Properties predicted by machine learning

When Ti<sub>5</sub>Te<sub>4</sub> (space group #87) is calculated with ML-r2SCAN, the mean linear thermal expansion at 300 K is 14.6 ppm/K.

We ran ML-r²SCAN+U on Be<sub>3</sub>V<sub>3</sub>As<sub>7</sub>O<sub>22</sub> (space group #1) and found that its mean linear thermal expansion at 300 K is 5.5 ppm/K.

When RaDyCuTe3 (space group Cmcm) is calculated with ML-r²SCAN+rVV10, quasi-harmonic to first order, the mean linear thermal expansion at 300 K by r2SCAN is 15.6 10⁻⁶/K.

When AlP7H7AuF36 (space group Pna21) is calculated with ML-r²SCAN+rVV10, the mean linear thermal expansion at 300 K is 28.4 ppm/K.

We ran ML-r²SCAN, quasi-harmonic to first order on YSbSiO<sub>6</sub> (space group #3) and found that its mean linear thermal expansion at 300 K by r2SCAN is 4.5 10⁻⁶/K.

We ran ML-r2SCAN on YCu<sub>18</sub>Sc<sub>17</sub>O<sub>36</sub> (space group #164) and found that its mean linear thermal expansion at 300 K is 4.1 ppm/K.

We ran ML-r²SCAN+U on Ba<sub>4</sub>BeO<sub>5</sub> (space group #4) and found that its mean linear thermal expansion at 300 K is 14.6 ppm/K.

We ran ML-r²SCAN, quasi-harmonic to first order on LiB2C2 (space group P-3m1) and found that its mean linear thermal expansion at 300 K by r2SCAN is 11.7 10⁻⁶/K.

We ran ML-r²SCAN, quasi-harmonic to first order on PtTi<sub>2</sub>O<sub>6</sub> (space group #136) and found that its mean linear thermal expansion at 300 K by r2SCAN is 4.5 10⁻⁶/K.

We ran ML-r2SCAN on Ti3MnFe2N6 (space group P4/mmm) and found that its mean linear thermal expansion at 300 K is 9.1 ppm/K.

When SrSc<sub>7</sub>V<sub>21</sub>C<sub>3</sub> (space group #223) is calculated with ML-r2SCAN, the mean linear thermal expansion at 300 K is 7.6 ppm/K.

When Ba<sub>3</sub>Tb<sub>14</sub>Ga<sub>2</sub>Ni<sub>7</sub>Ge<sub>2</sub> (space group #25) is calculated with ML-r²SCAN, quasi-harmonic to first order, the mean linear thermal expansion at 300 K by r2SCAN is 12.1 10⁻⁶/K.

When YSiBO<sub>5</sub> (space group #144) is calculated with ML-r²SCAN, quasi-harmonic to first order, the mean linear thermal expansion at 300 K by r2SCAN is 4.8 10⁻⁶/K.

When La<sub>2</sub>NiPd<sub>3</sub>As<sub>4</sub> (space group #115) is calculated with ML-r2SCAN, the mean linear thermal expansion at 300 K is 14.2 ppm/K.

When Ag2Au2Zn (space group Cmc21) is calculated with ML-r²SCAN, quasi-harmonic to first order, the mean linear thermal expansion at 300 K by r2SCAN is 19.7 10⁻⁶/K.

We ran ML-r2SCAN on Ba<sub>4</sub>Ni<sub>2</sub>Rh<sub>7</sub>Se<sub>8</sub> (space group #176) and found that its mean linear thermal expansion at 300 K is 13.4 ppm/K.

We ran ML-r²SCAN+rVV10, quasi-harmonic to first order on Li<sub>3</sub>SnB<sub>3</sub>Se<sub>8</sub> (space group #71) and found that its mean linear thermal expansion at 300 K by r2SCAN is 20.1 10⁻⁶/K.

We ran ML-r²SCAN, quasi-harmonic to first order on Ca<sub>2</sub>Pm<sub>2</sub>TiO<sub>7</sub> (space group #6) and found that its mean linear thermal expansion at 300 K by r2SCAN is 9.6 10⁻⁶/K.

We ran ML-r²SCAN, quasi-harmonic to first order on Sc3Au4Zn2 (space group Amm2) and found that its mean linear thermal expansion at 300 K by r2SCAN is 14.0 10⁻⁶/K.

We ran ML-r²SCAN+rVV10, quasi-harmonic to first order on A15 Nb<sub>3</sub>Sb and found that its mean linear thermal expansion at 300 K by r2SCAN is 6.8 10⁻⁶/K.

When Mn8SeS7 (space group Fm-3m) is calculated with ML-r2SCAN, the mean linear thermal expansion at 300 K is 15.9 ppm/K.

We ran ML-r²SCAN, quasi-harmonic to first order on Fe<sub>6</sub>Ga (space group #12) and found that its mean linear thermal expansion at 300 K by r2SCAN is 11.8 10⁻⁶/K.

When NiVO3 (space group P4212) is calculated with ML-r²SCAN+U, the mean linear thermal expansion at 300 K is 6.5 ppm/K.

When CuNiAs<sub>2</sub> (space group #59) is calculated with ML-r2SCAN, the mean linear thermal expansion at 300 K is 14.5 ppm/K.